Learned estimates of DFT results for real and hypothetical materials (not calculations)

We ran ML-r²SCAN on Ta4S9 [Pmma] and found that its bulk resistivity at room temperature is 157 micro-ohm cm. We ran ML-r2SCAN+rVV10 on a-Si0.66Al0.17Y0.17O0.71N0.74 (remark: a learned potential made the glass) and found that its mass per unit volume is 3.36 g/cm^3.